amorphous Zr0.82Sr0.1Ta0.08O1.41N0.35 / ML-r²SCAN (remark: a learned potential made the glass) / static dielectric constant: 24.4
amorphous Ge31Sb9Se28S32 / ML-r²SCAN (remark: a learned potential made the glass) / static dielectric constant: 12.2
amorphous Sn55S45 oxide / ML-r²SCAN (remark: a learned potential made the glass) / static dielectric constant: 9.8
amorphous Cu15Si33N41O11 (at.%, ρ = 2.405 g/cm³) / ML-r²SCAN (remark: a learned potential made the glass) / static dielectric constant: 7.8